Machine-learning estimates, not calculations

{"compound": "HfO2", "space_group": "No. 29", "system": "Sr-on-Hf substitution next to a P-on-Hf substitution (Sr_Hf–P_Hf)", "method": "surrogate HSE06", "pairing energy (energy released on pairing) for Fermi level at the host's own trapped hole's level [eV]": 0.66}
{"compound": "wurtzite AlN", "space_group": "P63mc", "system": "Ca on Al's site next to Na on Al's site", "method": "estimated HSE06", "pairing energy (energy released on pairing) for EF = Ev + Eg/2 [eV]": -0.98}